# Estimates from a network trained on simulations for known or invented materials (not simulated directly)

crystal	symmetry	system	theory	remark	result
LaTe(100)/trigonal Si<sub>3</sub>N<sub>4</sub>(10-10)	-	-	ML-r2SCAN+rVV10 with HSE06 band edges	this method failed a lab check	electron Schottky barrier 3.42 eV
Ba<sub>0.5</sub>Sr<sub>0.5</sub>ZrO<sub>3</sub>/PbZrO<sub>3</sub> heterojunction, strained to K<sub>0.5</sub>Ag<sub>0.5</sub>Nb<sub>0.75</sub>Sb<sub>0.25</sub>O<sub>3</sub> (001)	-	-	an ML model of a dielectric-dependent hybrid + spin-orbit coupling	this method failed a lab check	conduction band offset of PbZrO<sub>3</sub> with respect to Ba<sub>0.5</sub>Sr<sub>0.5</sub>ZrO<sub>3</sub> -0.98 eV
NaAl<sub>5</sub>ON<sub>5</sub>H	C2/m	(001) facet	ML-DFT-r2SCAN	-	valence band maximum below the vacuum level 2.56 eV
amorphous Ni24Co23B53	-	-	ML-DFT-r2SCAN	a learned potential made the glass	formation energy E<sub>f</sub> -0.08 eV per atom
ReN<sub>2</sub>	P4/mbm	(100) facet	ML-DFT-r2SCAN	-	ΔE_OH* (r2SCAN) -0.37 eV
Ca3La2Al4In6Ni5	P-3m1	(0001) surface	ML-DFT-r2SCAN	-	E<sub>surf</sub> 0.74 J m⁻²
Ga3Rb2KSe6	Pm	calculated at 300 K	ML-r2SCAN+rVV10	-	lattice contribution to thermal conductivity in the isotopically pure limit 0.41 W/m·K
hexagonal CdS(11-20) on top of hexagonal MoS<sub>2</sub>(0001)	-	-	ML-r2SCAN+rVV10	this method failed a lab check	work of separation (WoS) 0.26 J m⁻²
SiO<sub>2</sub>	C2/c	H in an interstitial position	an ML model of the study of a defect (r2SCAN, against HSE06's band edges)	further charges may be stable	defect formation energy at mid-gap under the most favorable growth conditions 1.98 eV
amorphous Zr<sub>0.44</sub>Ti<sub>0.28</sub>Hf<sub>0.22</sub>Ta<sub>0.06</sub>O<sub>2.03</sub>	-	-	ML-r2SCAN+rVV10	a learned potential made the glass	density 6.18 g/cm³
Sr2SiO4	P21/c	La on Sr's site, in the growth that favours it most	ML-r2SCAN with HSE06 band edges	further charges may be stable	formation energy ΔE<sub>f</sub> with the Fermi level at the center of the bandgap -0.85 eV
LaNi/Al<sub>2</sub>O<sub>3</sub> interface, with 2 O/nm² at the interface	-	-	ML-DFT-r2SCAN	a learned potential made the glass; this method failed a lab check	effective work function 3.22 eV
TiFeIrAl	F-43m	vacant Al site	ML-DFT-HSE06	further charges may be stable	(+1/0) defect level above the top of the valence band 0.17 eV
BiSc<sub>2</sub>O<sub>5</sub>	Cc	(310) facet, from the bulk band edges	ML-DFT-HSE06	-	valence band maximum below the vacuum level 6.46 eV
FeB	Pnma	(101) facet	ML-DFT-r2SCAN	-	electron work function 4.78 eV
Cr<sub>9</sub>GaCu<sub>10</sub>As<sub>3</sub>Au<sub>4</sub>	Cm	(010) facet	ML-DFT-r2SCAN	-	electron work function 4.56 eV
Na2PdPtIn	P-62m	-	ML-DFT-PBEsol	-	bulk elastic modulus 62 GPa
TaTe<sub>4</sub>(100) on top of Ca<sub>3</sub>BiN(100)	-	-	ML-r2SCAN+rVV10	this method failed a lab check	work of separation (WoS) 0.94 J m⁻²
Co<sub>55</sub>Zn<sub>4</sub>Si<sub>7</sub>	P-1	(001) facet	ML-DFT-r2SCAN	-	electron work function 4.58 eV
Cd<sub>0.75</sub>Mg<sub>0.25</sub>S<sub>0.4375</sub>Se<sub>0.5625</sub>/MgS<sub>0.3125</sub>Te<sub>0.6875</sub> heterojunction, strained to Zn<sub>0.25</sub>Cd<sub>0.75</sub>Se (001)	-	-	ML-HSE06 + spin-orbit coupling	this method failed a lab check	valence band offset of Cd<sub>0.75</sub>Mg<sub>0.25</sub>S<sub>0.4375</sub>Se<sub>0.5625</sub> with respect to MgS<sub>0.3125</sub>Te<sub>0.6875</sub> -0.67 eV
Pb(100) on top of PbZrO<sub>3</sub>(001)	-	-	ML-r2SCAN+rVV10	this method failed a lab check	work of separation (WoS) 0.67 J m⁻²
PtTe4	P21/c	(100) surface	ML-RPBE	-	RPBE-calculated adsorption energy E<sub>ads</sub> for CO 0.04 eV
β-Al<sub>0.5</sub>Ga<sub>1.5</sub>O<sub>3</sub>/β-Al<sub>0.25</sub>In<sub>0.25</sub>Ga<sub>1.5</sub>O<sub>3</sub> heterojunction, strained to β-In<sub>0.25</sub>Ga<sub>1.75</sub>O<sub>3</sub> (010)	-	-	an ML model of a dielectric-dependent hybrid + spin-orbit coupling	this method failed a lab check	valence band offset of β-Al<sub>0.5</sub>Ga<sub>1.5</sub>O<sub>3</sub> with respect to β-Al<sub>0.25</sub>In<sub>0.25</sub>Ga<sub>1.5</sub>O<sub>3</sub> 0.07 eV
WNi/ZrO<sub>2</sub> interface	-	-	ML-DFT-r2SCAN	a learned potential made the glass	unrelaxed work of adhesion 2.55 J m⁻²
Cd(0001) on top of Ca-terminated CaZrO<sub>3</sub>(010) (orthorhombic perovskite type)	-	-	ML-r2SCAN+rVV10 with HSE06 band edges	-	electron Schottky barrier 2.12 eV
CaAgAsS3	P213	-	ML-r2SCAN and r2SCAN+rVV10	-	static dielectric constant ε<sub>0</sub> 10.5
GaTi<sub>2</sub>TaO<sub>8</sub>	Pmmm	-	ML-DD-r2SCANH with spin-orbit coupling	-	predicted band gap 3.80 eV
Sc<sub>2</sub>Pd<sub>2</sub>GaAl<sub>3</sub>	Cm	-	ML-DFT-r2SCAN	-	predicted band gap 0.00 eV
ScTaRh2Bi2	Pmn21	-	ML-DFT-r2SCAN	-	modulus of rigidity (G) 56 GPa
C12H18CdN2O6	C2/c	-	ML-DFT-HSE06	-	predicted band gap 5.35 eV
largely disordered AlTa/Al<sub>2</sub>O<sub>3</sub> interface	-	-	ML-DFT-r2SCAN	a learned potential made the glass; this method failed a lab check	effective work function 3.79 eV
NbCrN/AlGaN<sub>2</sub>(000-1) Schottky contact	-	-	ML-DFT-r2SCAN	-	interface energy -0.24 J m⁻²